compound	space group	method	shear modulus [GPa]
tetragonal LaYGa5Cu2Pd	P4/mmm, #123	ML-r2SCAN	47.6
ScRh2Pd9	I4/m	ML-r2SCAN	64
tetragonal YLuFeNi3Ge4	P-4m2, #115	ML-r2SCAN	55
monoclinic Pd5C3Bi	C2/c, #15	ML-r2SCAN	35.0